Surrogate-model predictions for known or invented materials (not first-principles results).

Calculations on Ag3Ru4Ge (Pmmm) with ML-r2SCAN yield a rms Fermi velocity of 4.4 ×10⁵ m/s.
Calculations on Zr$_{6}$Mg$_{4}$Ge (P6$_{3}$/mmc, #194) with ML-r2SCAN yield a unscreened plasma energy of free electrons of 2.3 eV.
With ML-r2SCAN, we obtain for Cs$_{2}$Pt(H$_{2}$O$_{2}$)(CN)$_{4}$ (C2/c, #15) a predicted gap slope with log volume of 5.6 eV.
Calculations on Sr$_{2}$BiAsS$_{5}$ (Cmc2$_{1}$, #36) with ML-r²SCAN shifted to the HSE06 gap + SOC yield a predicted onset above band gap of 0.29 eV.
With ML-r2SCAN, we obtain for amorphous Si$_{87}$Ti$_{13}$ (remark: a learned potential made the glass) a mean coordination of 7.
With ML-r²SCAN+rVV10, we obtain for R-3m Bi2Se3(0001) on I-42d CdSnP2(100) a shortest distance across of 2.9 Å.
Calculations on Mg$_{4}$Rh$_{3}$Ag (R$\bar{3}$m, #166) with ML-r2SCAN yield an interband ε2 (0.5 eV) of 39.
With ML-r²SCAN+rVV10 shifted to the HSE06 gap, we obtain for Ba$_{3}$SbAs (P2$_{1}$/c, #14) an efficiency of an ideal solar cell 0.5 μm thick by direct absorption of 29 %.